Machine-learning estimates, not calculations

Calculations on Ti migration by the interstitial mechanism in SiC in F-43m (3C, charge +1) with ML-HSE yield a migration barrier of 2.66 eV.